Machine-learning estimates, not calculations

With ML-predicted HSE06, we obtain for substitutional Be on the Al sublattice next to a Ga atom occupying an Al site in rhombohedral perovskite LaAlO3 (remark: shallow levels aren't counted) a ε(+1/0) above the valence band maximum of 0.59 eV. Calculations on Fe substituting for Cu paired with Mg in place of one Cu atom in cuprite Cu2O with ML-predicted HSE06 (remark: shallow levels aren't counted) yield an energy of the +1/0 transition above the valence band top of 1.38 eV. Calculations on the As_Zr-Y_Zr pair in zircon, ZrSiO4 with surrogate HSE06 (remark: shallow levels aren't counted) yield a 0/-2 level relative to the VBM of 3.95 eV. With estimated HSE06, we obtain for the Li_Al-N_i pair in α-Al2O3 (remark: shallow levels aren't counted) a transition level above valence band (+3/+2) of 0.38 eV. With surrogate HSE06, we obtain for the Re-on-W substitution with the Re-on-W substitution as its nearest neighbour in bulk 2H-WSe2 (remark: shallow levels aren't counted) a +2/+1 level relative to the VBM of 0.49 eV. Calculations on a La atom occupying a Hf site next to P in place of one O atom in baddeleyite-type HfO2 with ML-HSE06 (remark: shallow levels aren't counted) yield a thermodynamic charge transition level (+4/+2) from the valence band of 2.12 eV. Calculations on substitutional Ga on the Zn site in the first coordination shell of one Ga atom in place of a host Zn atom in zinc-blende ZnSe with surrogate HSE06 (remark: shallow levels aren't counted) yield a transition level for +2/0 relative to the VBM of 2 eV. With ML-predicted HSE06, we obtain for S replacing a P atom beside Hf substituting for In in ZB InP (remark: shallow levels aren't counted) a location of ε(+1/0) above the valence band edge of 1.3 eV.